Calculated results with some random noise added

approximate HSE06 predicts that In on Ga's site next to Mg on Ga's site in β-Ga2O3 (C2/m) has an E(0/+1) - E_VBM of 1.14 eV. approximate r2SCAN gives He interstitial migration in garnet Y3Al5O12 (charge state 0) a [1 -1 1] migration barrier of 1.14 eV. approximate HSE06 gives the complex formed by N on the O site and N on the O site (N_O–N_O) in rock-salt MgO a complex binding energy (N_O^-1 + N_O^0 ⇌ (N_O-N_O)^-1, isolated defects minus complex) of 0.47 eV. approximate r2SCAN gives Si interstitial migration in polar orthorhombic HfO2 (charge state +4) a [0 0 1] migration barrier of 1.74 eV. approximate HSE06 gives the complex formed by a Ge substitutional and a B substitutional (Ge_Si–B_Si) in c-Si a complex binding energy (EF = Ev + Eg/2, isolated defects minus complex) of -0.32 eV. approximate HSE06 gives K migration by the interstitial mechanism in SnO (P4/nmm) (tetragonal, charge +1) a migration energy in the (0 0 1) plane of 0.7 eV. approximate r2SCAN predicts that vacancy-assisted diffusion of substitutional F on O sites in rutile SnO2 (charge state +3) (remark: The guest and the vacancy have formal charges of one sign, so they may repel, and be kept together only by the definition) has a 3D migration barrier of 1.2 eV. approximate HSE06 predicts that Cl interstitial migration in zircon-type HfSiO4 (charge state +1) (remark: The lowest form's or the saddle's largest moves, in the smaller cell and then in HSE06, add up to over 0.8 Å, so HSE06's value is less sure) has a [0 0 1] migration barrier of 0.75 eV.